orthorhombic Ti2Y3S2 (space group Immm, no. 71) by ML-DFT (r2SCAN) -> G-modulus 49 GPa
MnI2 (space group P3m1) by ML-r2SCAN and r2SCAN+rVV10 -> static relative permittivity 8.3
SrY2InO (space group P4/mmm) by ML-hybrid DFT (HSE06) -> estimated E_gap 0.00 eV
tetragonal Zn2Ru2CaC (space group P4/mmm, no. 123) by ML-DFT (r2SCAN) -> E_f -0.21 eV atom⁻¹
rhombohedral Sb4As3P3Se18 (space group R3, no. 146) by ML-DFT (r2SCAN) -> high-frequency dielectric constant ε_∞ (r2SCAN) 9.1
amorphous Ni-N-W (18 at.% N and 6 at.% W, balance Ni) by ML-DFT (r2SCAN) (remark: a learned potential made the glass; the modulus is about 15% above a fully relaxed glass's) -> elastic modulus 125 GPa
trigonal Ga2B3 (space group P-3m1, no. 164) by ML-DFT (r2SCAN) -> G-modulus 60 GPa
Ca2ZnN2 (001) with an Y3TaO7 (010) overlayer by ML-r2SCAN+rVV10 with HSE06 band edges -> valence band offset (Y3TaO7 relative to Ca2ZnN2) -2.91 eV